Estimates, from a fitted model

# ML-estimated mean atomic volume [Å³]
H2C3Cl2N2 14.4
K2ScH2Br5O 25
RbLaV2S6 23
YH18C3Se3O18Cl9 14.1
monoclinic K3TaHOCl7 [C2/c, monoclinic] 25
CsNaSb3F13 17.1
Ho3FeMo2BO13 12.0
orthorhombic Li2PH11O8 [Pmn2_1, orthorhombic] 9.0
Cs13Ni2SbSe2O16 24
Er5O2Br9 26
Tm2Ir12P7 14.6
TbV2Fe10 13.2
Nd2ZnB4Pb2O12 12.3
LiYbZnWO6 11.2
WP4 15.9
Ti2Fe2WSO2 12.2